Surrogate-model predictions

zirconium oxide (No. 137), Mnᵢ migration, tetragonal, 2+ charge state | ML-estimated HSE | migration barrier: 2.18 eV
TiO2 (I41/amd), F migration by the interstitial mechanism, anatase, charge +1 | surrogate r²SCAN | migration barrier: 1.58 eV
CdTe (F-43m), Sn migration by the interstitial mechanism, zinc-blende, charge +2 | ML-predicted r²SCAN | migration barrier: 0.87 eV
carborundum (No. 216), Pᵢ migration, 3C, 1- charge state | ML-estimated r²SCAN | migration barrier: 1.61 eV